A fitted model's guesses for materials that may not exist:

Calculations on IrGa on a GaN(0001) substrate with ML-r2SCAN yield an interfacial energy γ of 1.36 J/m^2.
With ML-r2SCAN, we obtain for Ca on a Cd2SeTe(001) substrate an interfacial energy γ of -4.37 J/m^2.
Calculations on TiZn2 on a GaP(001) substrate with ML-r2SCAN yield an interfacial energy γ of 0.32 J/m^2.
Calculations on GdB6 on an In2AsP(001) substrate with ML-r2SCAN yield an interfacial energy γ of 0.38 J/m^2.
With ML-r2SCAN, we obtain for Ba on a GaSb(001) substrate an interfacial energy γ of -2.86 J/m^2.
Calculations on TaPd3 on a GaSb(001) substrate with ML-r2SCAN yield an interfacial energy γ of 0.27 J/m^2.
With ML-r2SCAN, we obtain for FeB4 on GaP(001) an interfacial energy γ of 1.71 J/m^2.
Calculations on Sc on β-Ga2O3(010) with ML-r2SCAN yield an interfacial energy γ of -6.33 J/m^2.
Calculations on V3Pt on ZnO(10-10) with ML-r2SCAN yield an interfacial energy γ of 0.99 J/m^2.
Calculations on IrSn on a ZnSe(001) substrate with ML-r2SCAN yield an interfacial energy γ of 0.95 J/m^2.
With ML-r2SCAN, we obtain for PdCu on a Ga2AsP(001) substrate an interfacial energy γ of 0.15 J/m^2.
With ML-r2SCAN, we obtain for ZrW2 on an AlP(001) substrate an interfacial energy γ of 0.46 J/m^2.
Calculations on Ni on a Ge(001) substrate with ML-r2SCAN yield an interfacial energy γ of 0.26 J/m^2.
With ML-r2SCAN, we obtain for VN on a Cd2SeTe(001) substrate an interfacial energy γ of 0.63 J/m^2.
Calculations on MgRh on a GaN(10-10) substrate with ML-r2SCAN yield an interfacial energy γ of 1.32 J/m^2.
Calculations on ZrCu5 on an AlGaSb2(001) substrate with ML-r2SCAN yield an interfacial energy γ of 0.55 J/m^2.
Calculations on ZrIr2 on a Si(001) substrate with ML-r2SCAN yield an interfacial energy γ of -0.02 J/m^2.
Calculations on Dy on a β-Ga2O3(100) substrate with ML-r2SCAN yield an interfacial energy γ of -6.87 J/m^2.
With ML-r2SCAN, we obtain for SrGe on an InP(001) substrate an interfacial energy γ of -0.37 J/m^2.
With ML-r2SCAN, we obtain for Ti3Pt5 on an InAlAs2(001) substrate an interfacial energy γ of 0.91 J/m^2.
With ML-r2SCAN, we obtain for Yb3Ge5 on a diamond(001) substrate an interfacial energy γ of 4.34 J/m^2.
Calculations on Mg2Y on BAs(001) with ML-r2SCAN yield an interfacial energy γ of -0.74 J/m^2.
With ML-r2SCAN, we obtain for VPt3 on BAs(001) an interfacial energy γ of 0.84 J/m^2.
With ML-r2SCAN, we obtain for FePt on a Si(111) substrate an interfacial energy γ of -0.15 J/m^2.